| Compound | Space group | Method | Result |
|---|---|---|---|
| Cs$_2$K$_2$ZrCd$_2$SnTe$_8$ | I$\bar{4}$2m | ML-r2SCAN and r2SCAN+rVV10 | electronic permittivity 6.19 |
| GaSe$_3$ | P1 | ML-HSE06+D3 | energy of formation -0.37 eV/atom |